Estimated by a model fitted to DFT

Within surrogate HSE06, a nearest-neighbor pair of an As vacancy and Cl on the As site in zinc-blende AlAs is found to have an energy lowering upon pairing, Cl_As(+1) + v_As(-1) → Cl_As–v_As(0) of 1.07 eV. Within estimated HSE06, Cu at an interstitial site and the Mn_In substitutional defect side by side in bixbyite In2O3 (Ia-3) is found to have an association energy for Mn_In(+1) + Cu_i(+2) → Mn_In–Cu_i(+3) of -0.27 eV. Cl substituting for C next to a vacancy on the Si site in β-SiC was studied in ML-estimated HSE06 (remark: shallow levels aren't counted), where its thermodynamic charge transition level (+2/+1) from the valence band equals 0.9 eV. Within ML-estimated HSE06, P substituting for O paired with a Co atom at an interstitial site in wurtzite ZnO is found to have a binding energy of the +3 complex of 0.42 eV.